Estimates for ideal, clean interfaces

orthorhombic sodium magnesium fluoride (001)/orthorhombic BaSiN<sub>2</sub>(010) stack by ML-predicted r2SCAN+rVV10 → ideal work of separation 0.46 J/m^2
P63/mmc Ti2AlN(0001) on Fddd Sc2Se3(001) by ML-predicted r2SCAN+rVV10 (remark: this method failed a lab check: work of separation) → ideal work of separation 2.02 J/m^2
orthorhombic chromium tetraboride (001)/orthorhombic iron diarsenide (010) stack by ML-predicted r2SCAN+rVV10 (remark: this method failed a lab check: work of separation) → ideal work of separation 2.56 J/m^2
tetragonal iron platinum (101)/orthorhombic distrontium silicide (100) stack by ML-predicted r2SCAN+rVV10 (remark: this method failed a lab check: work of separation) → ideal work of separation 1.29 J/m^2
Cmcm KCuO2(010) on P63mc GaN(10-10) by ML-predicted r2SCAN+rVV10 → ideal work of separation 0.47 J/m^2
cubic ZrRh<sub>3</sub>(110)/trigonal lanthanum oxide (0001) stack by ML-predicted r2SCAN+rVV10 (remark: this method failed a lab check: work of separation) → ideal work of separation 1.65 J/m^2
P63/mmc ScTe(10-10) on P-6m2 NbN(10-11) by ML-predicted r2SCAN+rVV10 → ideal work of separation 1.67 J/m^2
tetragonal praseodymium oxytelluride (103)/tetragonal cadmium diarsenide (100) stack by ML-predicted r2SCAN+rVV10 → ideal work of separation 0.7 J/m^2
rhombohedral Zr<sub>3</sub>O(0001)/cubic rubidium bromide (110) stack by ML-predicted r2SCAN+rVV10 (remark: this method failed a lab check: work of separation) → ideal work of separation 0.6 J/m^2
P63/mmc Ti(10-11) on Cmcm LaRh(010) by ML-predicted r2SCAN+rVV10 → ideal work of separation 2.81 J/m^2
lithium(110)/Mo-terminated molybdenum diboride (0001) stack by ML-predicted r2SCAN+rVV10 (remark: this method has passed no lab check, and failed one on pairs that react) → ideal work of separation 2.08 J/m^2
hexagonal tungsten diselenide (0001)/orthorhombic strontium bismuth tantalate (110) stack by ML-predicted r2SCAN+rVV10 → ideal work of separation 0.33 J/m^2
P6/mmm BaAg5(11-21) on Cmc21 Si2N2O(100) by ML-predicted r2SCAN+rVV10 (remark: this method failed a lab check: work of separation) → ideal work of separation 2.54 J/m^2
I4/mmm VNi3(101) on P63/mmc Co(10-10) by ML-predicted r2SCAN+rVV10 → ideal work of separation 5.56 J/m^2
cubic rhodium(111)/cubic aluminum phosphide (100) stack by ML-predicted r2SCAN+rVV10 (remark: this method failed a lab check: work of separation) → ideal work of separation 3.42 J/m^2
I4/mmm Y2BiO2(103) on P6/mmm TaB2(10-12) by ML-predicted r2SCAN+rVV10 → ideal work of separation 2.01 J/m^2
P4/mmm BaNb7O9(001) on P42/mnm V8N(110) by ML-predicted r2SCAN+rVV10 → ideal work of separation 3.07 J/m^2
hexagonal LaGa<sub>2</sub>(0001)/trigonal Ni<sub>2</sub>In<sub>3</sub>(01-11) stack by ML-predicted r2SCAN+rVV10 → ideal work of separation 2.02 J/m^2
hexagonal potassium arsenide (0001)/trigonal magnesium chloride (0001) stack by ML-predicted r2SCAN+rVV10 → ideal work of separation 0.2 J/m^2
cubic lanthanum dihydride (111)/cubic cadmium sulfide (111)A stack by ML-predicted r2SCAN+rVV10 (remark: this method failed a lab check: work of separation) → ideal work of separation 1.78 J/m^2
monoclinic zirconium tritelluride (001)/orthorhombic Nb<sub>3</sub>B<sub>4</sub>(101) stack by ML-predicted r2SCAN+rVV10 → ideal work of separation 1.83 J/m^2
Ibam V6Si5(010) on P4/mmm NbIr(110) by ML-predicted r2SCAN+rVV10 → ideal work of separation 4.79 J/m^2
I41md NbAs(001) on P-43m Cu3NbS4(100) by ML-predicted r2SCAN+rVV10 (remark: this method failed a lab check: work of separation) → ideal work of separation 2.27 J/m^2
tetragonal tin(100)/rhombohedral antimony(01-15) stack by ML-predicted r2SCAN+rVV10 → ideal work of separation 0.61 J/m^2